{"compound": "FrHF2", "space_group": "I4/mcm", "method": "ML-r2SCAN meta-GGA", "hole mass parallel to the c-axis [m₀]": 3.3}
{"compound": "BaRh3Ge6", "space_group": "Cmcm", "method": "ML-r2SCAN meta-GGA", "bare conduction-electron plasma energy Ep [eV]": 2.77}
{"compound": "ordered Rb1.5K0.5LiFeF6", "space_group": "Pn-3m", "method": "ML-r2SCAN meta-GGA", "predicted hydrostatic deformation potential of the gap (dE_g/dlnV) [eV]": 0.39}
{"compound": "PrH2(111) on Sb2Te3(0001)", "method": "ML-r2SCAN+rVV10 with HSE06 band edges", "remark": "this method failed a lab check; 4f levels left out", "Schottky barrier Φp [eV]": 0.53}